Estimates for ideal, clean interfaces

P6/mmm SrPd5(11-21) on I4/mcm Hf2Ge(112) by surrogate r2SCAN+rVV10 → W_sep 4.18 J/m2
cubic Cu2O(110) on top of tetragonal PtS(100) by surrogate r2SCAN+rVV10 → W_sep 1.81 J/m2